Values estimated by a neural network for known or invented materials (not calculations):

crystal  space group  case  method  remark  transition level above valence band (0/-1) [eV]
MgGe₂O₅  P1̄, triclinic  nitrogen substituting for oxygen  ML-r2SCAN with HSE06 band edges  further charges may be stable  2.4
ZnGa₄As₄S  R3m, rhombohedral  tin substituting for arsenic  ML-r2SCAN with HSE06 band edges  further charges may be stable  0.2
Cu₂SiS₃  Cmc2₁, orthorhombic  phosphorus substituting for sulfur  ML-r2SCAN with HSE06 band edges  further charges may be stable  0.5
Zn₃TeS₂  Cc, monoclinic  nitrogen substituting for sulfur  ML-HSE06  further charges may be stable  0.1
Hf₂Cd₄Hg₂GeSe₁₂  C2, monoclinic  selenium on the germanium site  ML-r2SCAN+rVV10 with HSE06 band edges  further charges may be stable  1.3
NaCaSiO₃(OH)  P2₁, monoclinic  nitrogen substituting for oxygen  ML-DD-RSH-CAM  further charges may be stable  4.2
BaTe₂  I4/mcm, tetragonal  aluminum substituting for tellurium  ML-HSE06  further charges may be stable  0.6
KTaMo₂Se₆  P6̄2m, hexagonal  molybdenum on the potassium site  ML-r2SCAN with HSE06 band edges  further charges may be stable  1.3
Cd₃Hg₉Te₄Se₈  Cm, monoclinic  cadmium on the tellurium site  ML-r2SCAN+rVV10 with HSE06 band edges  further charges may be stable  0.5
InGa₂Se₄  P3̄m1, trigonal  antimony substituting for gallium  ML-r2SCAN+rVV10 with HSE06 band edges  further charges may be stable  0.9
GeSiS3  C2/m  Al on Si's site  ML-HSE06  further charges may be stable  0.3
wurtzite-stannite Cu₂HgSiS₄  -  sulfur vacancy defect  ML-DD-RSH-CAM  further charges may be stable  1.9